Machine-learning estimates, not calculations

Pnnm Pd2B(010) on I41/amd HfSiO4(110) was studied in ML-r2SCAN+rVV10 (remark: this method failed a lab check: work of separation), where its separation work equals 1.1 J/m².